Calculated results with some random noise added

{"formula": "ferroelectric orthorhombic HfO₂", "case": "complex formed by a H interstitial and a Hf monovacancy (Hᵢ–V_{Hf})", "xc": "approximate HSE06", "remark": "the host may rearrange around v_Hf–H_i(+1); the host may rearrange around v_Hf–H_i(0)", "E(+1/0) - E_VBM [eV]": 1.64}